Surrogate-model predictions

N_O–Se_O in hexagonal lanthanum oxide (space group P-3m1) was studied in ML-estimated HSE06, where its Eb (energy cost of separating the pair) for N_O²⁺ + Se_O²⁺ → (N_O–Se_O)⁴⁺ equals 1.2 eV.

Interstitial Ga next to interstitial Li in wurtzite GaN (space group P63mc) was studied in ML-HSE06, where its Eb (energy cost of separating the pair) for Gaᵢ³⁺ + Liᵢ⁺ → (Gaᵢ–Liᵢ)⁴⁺ equals -1.02 eV.

Ba_Si–C_Hf in hafnium silicate (space group I4₁/amd) was studied in ML-estimated HSE06, where its Eb (energy cost of separating the pair) for Fermi level in the middle of the gap equals 2.32 eV.

Within estimated HSE06, Hf on Al's site next to interstitial Be in wurtzite AlN (space group P63mc) is found to have an Eb (energy cost of separating the pair) for Hf_Al⁺ + Beᵢ²⁺ → (Hf_Al–Beᵢ)³⁺ of -1.05 eV.

Within surrogate HSE06, Hf_Al–Zn_La in rhombohedral lanthanum aluminate (space group R-3c) is found to have an Eb (energy cost of separating the pair) for neutral pair from neutral constituents of 5.28 eV.

Within ML-estimated HSE06, N_O–Oᵢ in β-gallium oxide is found to have an Eb (energy cost of separating the pair) for N_O⁻ + Oᵢ⁰ → (N_O–Oᵢ)⁻ of 0.58 eV.

Within ML-predicted HSE06, Re_C–S_C in diamond (carbon) is found to have an Eb (energy cost of separating the pair) for Re_C⁻ + S_C⁻ → (Re_C–S_C)²⁻ of 3.78 eV.

Within surrogate HSE06, Al_Si–Se_N in β-silicon nitride (space group P6₃/m) is found to have an Eb (energy cost of separating the pair) for Al_Si⁻ + Se_N⁺ → (Al_Si–Se_N)⁰ of 0.78 eV.

Ti_Hf–W_Hf in polar orthorhombic hafnium oxide (space group Pca2₁) was studied in estimated HSE06, where its Eb (energy cost of separating the pair) for Fermi level at the host's own trapped hole's level equals -0.02 eV.

Within ML-estimated HSE06, Ge_Ga–Cᵢ in gallium phosphide is found to have an Eb (energy cost of separating the pair) for Fermi level at the conduction band minimum of 1.2 eV.

Within ML-HSE06, Fe_Zr–Si_Zr in monoclinic zirconia (space group P2₁/c) is found to have an Eb (energy cost of separating the pair) for neutral pair from neutral constituents of 0.33 eV.

Within surrogate HSE06, C on O's site next to W on Zr's site in HfZrO4 (space group Pc) (an ordered alloy) is found to have an Eb (energy cost of separating the pair) for C_O⁶⁺ + W_Zr²⁺ → (C_O–W_Zr)⁸⁺ of -0.99 eV.

Within ML-predicted HSE06, La_Ge–Sn_Ge in rutile germanium dioxide is found to have an Eb (energy cost of separating the pair) for La_Ge⁻ + Sn_Ge⁰ → (La_Ge–Sn_Ge)⁻ of -0.07 eV.

Within ML-estimated HSE06, Ta on Ga's site next to interstitial Na in CuAu-I ordered InGaAs2 (space group P-4m2) (an ordered alloy) is found to have an Eb (energy cost of separating the pair) for Ta_Ga⁰ + Naᵢ⁺ → (Ta_Ga–Naᵢ)⁺ of 0.19 eV.

Within ML-estimated HSE06, Ca_Al–F_O in corundum (alumina) is found to have an Eb (energy cost of separating the pair) for Ca_Al⁻ + F_O⁺ → (Ca_Al–F_O)⁰ of 0.96 eV.

Nb_Ga–Sn_Ga in gallium arsenide was studied in ML-predicted HSE06, where its Eb (energy cost of separating the pair) for Nb_Ga⁺ + Sn_Ga⁺ → (Nb_Ga–Sn_Ga)²⁺ equals -0.22 eV.